Estimated by a model fitted to DFT

At the ML-estimated r2SCAN+rVV10 level, trigonal BaMg2Bi2 (10-11) on tetragonal Sr4As2O (001) shows a work of separation W_sep of 0.91 J/m².
According to ML-estimated r2SCAN+rVV10, cubic Pd3Sn (111) on Fe2P-type Pd2Si (0001) has a work of separation W_sep of 2.79 J/m².
According to ML-estimated r2SCAN+rVV10, P63/mmc ZrNi3(10-10) on P63/mmc Co(10-10) has a work of separation W_sep of 4.12 J/m².
At the ML-estimated r2SCAN+rVV10 level, D0a Cu3Al (100) on rhombohedral B (10-11) (remark: this method failed a lab check: work of separation) shows a work of separation W_sep of 3.37 J/m².
At the ML-estimated r2SCAN+rVV10 level, tetragonal Ta5Ge3 (101) on monoclinic Pd5B2 (100) shows a work of separation W_sep of 4.03 J/m².
According to ML-estimated r2SCAN+rVV10, full-Heusler Co2FeAl (111) on cubic ZnFe2O4 (111) (remark: this method failed a lab check: work of separation) has a work of separation W_sep of 1.49 J/m².
According to ML-estimated r2SCAN+rVV10, C54 RuAl2 (111) on cubic Ag2O (100) has a work of separation W_sep of 3.72 J/m².
According to ML-estimated r2SCAN+rVV10, cubic SrMg (111) on ε-GaSe (0001) (remark: this method failed a lab check: work of separation) has a work of separation W_sep of 0.65 J/m².
At the ML-estimated r2SCAN+rVV10 level, hexagonal LaGa2 (10-12) on cubic CsBr (110) (remark: this method failed a lab check: work of separation) shows a work of separation W_sep of 0.56 J/m².
According to ML-estimated r2SCAN+rVV10, B2 TbZn (100) on SiO2 (001) (I-42d) (remark: this method failed a lab check: work of separation) has a work of separation W_sep of 3.39 J/m².
According to ML-estimated r2SCAN+rVV10, B2 TmTl (110) on tetragonal Y2BiO2 (001) has a work of separation W_sep of 1.99 J/m².
At the ML-estimated r2SCAN+rVV10 level, bct In (110) on cubic Tl2PtCl6 (110) (remark: this method failed a lab check: work of separation) shows a work of separation W_sep of 0.47 J/m².
According to ML-estimated r2SCAN+rVV10, hexagonal Ru (10-10) on body-centered cubic Ra (110) has a work of separation W_sep of 2.37 J/m².
According to ML-estimated r2SCAN+rVV10, trigonal MgBr2 (0001) on orthorhombic Ca3VN3 (001) has a work of separation W_sep of 0.37 J/m².
At the ML-estimated r2SCAN+rVV10 level, I41md NbAs(103) on Fm-3m SnTe(111) (remark: this method failed a lab check: work of separation) shows a work of separation W_sep of 0.82 J/m².
At the ML-estimated r2SCAN+rVV10 level, Fe2P-type Pd2Si (10-10) on cubic HfO2 (111) (remark: this method failed a lab check: work of separation) shows a work of separation W_sep of 1.23 J/m².
According to ML-estimated r2SCAN+rVV10, Ca (001) on TiAl-terminated Ti3AlN (001) (antiperovskite type) (remark: this method has passed no lab check, and failed one on pairs that react) has a work of separation W_sep of 1.48 J/m².
At the ML-estimated r2SCAN+rVV10 level, hexagonal Mg (10-10) on cubic SrF2 (111) (remark: this method failed a lab check: work of separation) shows a work of separation W_sep of 0.39 J/m².
At the ML-estimated r2SCAN+rVV10 level, orthorhombic NiGe (101) on rhombohedral CdCl2 (0001) (remark: this method failed a lab check: work of separation) shows a work of separation W_sep of 0.24 J/m².
According to ML-estimated r2SCAN+rVV10, orthorhombic As2O5 (100) on tetragonal TmOI (001) has a work of separation W_sep of 0.28 J/m².
At the ML-estimated r2SCAN+rVV10 level, orthorhombic Ba2ZnBi2 (010) on cubic Rb2TeCl6 (100) shows a work of separation W_sep of 0.31 J/m².
At the ML-estimated r2SCAN+rVV10 level, I4/mmm NbPd3(001) on I4/mcm Mo2B(001) shows a work of separation W_sep of 5.93 J/m².
At the ML-estimated r2SCAN+rVV10 level, tetragonal HfH2 (101) on orthorhombic Pd7Se4 (010) shows a work of separation W_sep of 2.48 J/m².
According to ML-estimated r2SCAN+rVV10, Pm-3m HfRu(111) on F-43m GaAs(111)A (remark: this method failed a lab check: work of separation) has a work of separation W_sep of 3.34 J/m².